Provenance: each value below was estimated by a machine-learned model emulating the named method, and none was calculated or measured. Some random noise has been added.

In the ML-predicted r²SCAN description of an interstitial Zr atom at the junction of a-Ta0.9Nb0.1O2.5 and Si(100) (remark: an idealized interface; a learned potential made the glass), the interfacial segregation energy is -1.03 eV.
Within ML-predicted HSE06, the capture energy (drop in energy on adding one neutral interstitial to the neutral cluster) for the complex formed when interstitial O joins the SV cluster in diamond-cubic germanium (No. 227) comes to about 1.65 eV.
Using ML-predicted r²SCAN, we find that the separation energy per unit area (after relaxation, impurity kept on the side that minimizes the energy) for a film of Rh(001) on LaScO3(100) with O at a dose of 8.7e14 cm^-2 at the interface (remark: not checked against measurements) is 1.31 J m⁻².
Note on the In(101)-on-LiNbO3(11-20) interface carrying 8.6e14 atoms/cm² of S (remark: this method failed a lab check: a work of adhesion's change between two substrates): relaxed work of adhesion with ML-predicted r2SCAN+rVV10 is 0.6 J m⁻².
For a complex of Na at an interstitial site and Na at an interstitial site (Na_i–Na_i) in zinc-blende SiGe (modeled as an ordered alloy), the ML-predicted HSE06 binding energy (positive if they attract) (between neutral defects) is 0.95 eV.
Our ML-predicted HSE06 estimate of the neutral-interstitial binding energy for the ZnV complex in diamond-cubic Ge (Fd-3m) with Mo at an interstitial site attached is 3.03 eV.
For a system consisting of Pt(001) on Pd-terminated PdCoO2(0001) with O at a dose of 1.2e15 cm^-2 trapped beneath the film (remark: not checked against measurements), the ML-predicted r²SCAN relaxed adhesion energy (work per area to split the interface, minimized over which surface keeps the impurity) is 2.63 J m⁻².
Density functional theory with ML-predicted r²SCAN puts the segregation energy (negative when the best interface site is more stable than a site inside the semiconductor) for interstitial Ni at the NiSi (MnP type)/Ge(110) interface (remark: an idealized interface) at about -1.68 eV.
